- orthorhombic SrZn2O3 in Immm, As atom occupying a Zn lattice site (AsZn): ML-r2SCAN with HSE06 band edges (remark: further charges may be stable) (+/0) level relative to the valence band maximum 2.9 eV
- monoclinic Ca2Mg7Al3P9 in P2_1, P interstitial (P_i): ML-DFT-HSE06 (remark: further charges may be stable) (+/0) level relative to the valence band maximum 0.9 eV
- SiSeS in P21/c, Cl on S's site: ML-r2SCAN+rVV10 with HSE06 band edges (remark: further charges may be stable) (+/0) level relative to the valence band maximum 2.0 eV
- hexagonal Eu3(BO3)P in P6_3/mmc, antisite P on the B sublattice (PB): ML-r2SCAN with HSE06 band edges (remark: further charges may be stable) (+/0) level relative to the valence band maximum 0.3 eV